Estimates from a network trained on simulations (not first-principles results):

an ML model of the study of adsorption in HSE06+D4 (starting from r²SCAN's structures) run on Nb4P3 (space group Cmcm), (010) surface finished: adsorption energy E_ads of OH calculated using HSE06 with the D4 dispersion correction = -1.53 eV
ML-r²SCAN run on Al₃Ta₄Y₆Ge₇ (space group Pm, no. 6), Y_Al–Al_Y double antisite, charge: 0 finished: close anti-site pair energy = 2.49 eV
ML-r²SCAN run on Cr₇Mn₇Np₃As₁₁(112) surface (space group Fmm2, no. 42) finished: WF = 4.08 eV
ML-r²SCAN+rVV10 run on Ca₂GeSe₃ (space group Immm, no. 71) finished: bulk modulus = 57 GPa
ML-r²SCAN run on GaF₃(011̄2) surface (space group R3̄c, no. 167) finished: E_surf = 0.85 J/m2
ML-r²SCAN run on Al₇Zn₄Ca₃ (space group C2/m, no. 12) finished: bulk modulus = 65 GPa
ML-GGA-PBEsol run on Rh₂IrAl₅La₂Ca₄ (space group P4/mmm, no. 123) finished: estimated bandgap energy = 0.00 eV
ML-r²SCAN+rVV10 run on amorphous La56Si37Al7 oxynitride with 35% N (remark: a learned potential made the glass) finished: ρ = 5.15 g/cm^3